Machine-learning estimates, not calculations

estimated HSE06 hybrid DFT gives In-vacancy-assisted migration of In-site Al in zinc-blende InP (charge state -3) a migration barrier of 2.35 eV.
surrogate r2SCAN meta-GGA predicts that C-vacancy-assisted migration of C-site vanadium in 3C-SiC (charge state -2) has a migration barrier of 4.4 eV.
ML-estimated r2SCAN meta-GGA predicts that vanadium migration by the interstitial mechanism in TiO2 (I41/amd) (anatase, charge +3) has a migration barrier of 1.19 eV.
ML-predicted r2SCAN meta-GGA predicts that Au interstitial migration in orthorhombic YF3 (charge state +3) has a migration barrier of 1.94 eV.